{"compound": "Hf2Pd on Ga2AsSb(110)", "method": "ML-r2SCAN with HSE06 band edges", "remark": "this method failed a lab check", "barrier height ΦBn [eV]": 0.00}
{"compound": "ScIn3 in contact with α-Ga2O3(11-20)", "method": "ML-r2SCAN with HSE06 band edges", "remark": "this method failed a lab check", "barrier height ΦBn [eV]": 0.47}